Estimates, from a fitted model

# ML-estimated direct band gap [electron volts]; ML-estimated enthalpy of formation [eV/atom]; ML-estimated thermal conductivity [W/(m K)]; ML-estimated Young's modulus E [GPa]
Ba2InNbS6 is 1.7, -1.57, 0.73, 70
N6As is 4.8, 0.75, 4.15, 19
LiTl4Te2BS3 is 1.3, -0.44, 0.397, 25
Ga0.95Fe1.05O3 is 2.7, -1.96, 9.7, 230
Cs2AgBiBr5.77I0.23 is 2.5, -1.24, 0.323, 23
FeIO is 1.5, -1.05, 4.35, 49
Cs2PdN2 is 1.7, -0.23, 1.71, 29
Ag3NbSe4 (P-43m, cubic) is 2.5, -0.45, 1.08, 29
Li4SeO5 is 5.2, -1.87, 2.76, 100
CsAlSe3 (P21/c) is 2.6, -1.11, 0.61, 19
Eu3Na2Sn2Se8 is 1.7, -1.39, 0.94, 37
Ga4SnC4 (P63mc, hexagonal) is 2.0, 0.23, 7.5, 180
GdMg2SbO6 is 5.7, -2.84, 3.89, 210
In0.8Al0.2N is 1.9, -0.38, 22.6, 170
Mn8I3Te10 is 1.0, -0.47, 1.19, 33
Li6GdN3 is 2.8, -0.74, 3.55, 130
Al5Cd12AgHg3S23 is 2.7, -0.82, 1.10, 51
BaCrO2 is 1.8, -2.51, 2.91, 110
SrDyAgTe3 (Cmcm) is 1.6, -1.35, 0.84, 52
CsYTe2 is 2.6, -1.63, 1.36, 43
IrGe3As3 is 1.1, -0.34, 5.5, 160
Eu3Bi2Ge2Se8 is 1.5, -1.13, 0.75, 49
CrSnTe3 is 0.8, -0.31, 1.20, 41
Ge2SeO is 1.7, -0.73, 1.92, 43